In place of calculations or measurements, all entries below give a machine-learned model's estimate of what the named method would yield. Some random noise has been added.

The surrogate HSE06 pair binding strength (energy by which the neutral pair lies below its separate neutral constituents) for the nearest-neighbour configuration of Sc occupying one Ti site and Al at an interstitial site in SrTiO3 is 3.9 eV.
The pair binding strength (energy by which the neutral pair lies below its separate neutral constituents) obtained with surrogate HSE06 for the nearest-neighbour pair of one Fe atom in an interstitial position and a single Ni atom replacing Si in SiGe, ordered as zinc blende (the real alloy is random) is about 1.73 eV.
The surrogate HSE06 prediction for the pair binding energy (energy of the isolated neutral defects minus that of the neutral pair) of the Si-on-Se substitution directly beside Na at an interstitial site in ZnSe is 2.08 eV.
Note on the first-neighbour pair formed by a single Sr atom replacing Hf and the Ni_Hf substitutional defect in hafnon, HfSiO4: neutral-state binding energy with surrogate HSE06 is 0.61 eV.
Here the overall binding energy for the vacancy-centred AlBeV cluster in silicon (remark: all defects neutral) is given by surrogate HSE06 as 2.7 eV.
The surrogate HSE06 value of the defect-pair binding energy (all species neutral, positive for attraction) for Se occupying one O site next to one Ca atom in place of a host In atom in In2O3 is 1.1 eV.
The total binding energy (energy released on assembling the neutral cluster from isolated neutral defects) for the vacancy-dopant cluster P3InV in germanium, according to surrogate HSE06, is about 5.06 eV.
Evaluating the neutral-state binding energy for an interstitial Fe atom taken up by the Hf monovacancy in monoclinic HfO2 with surrogate HSE06 gives about 8.7 eV.
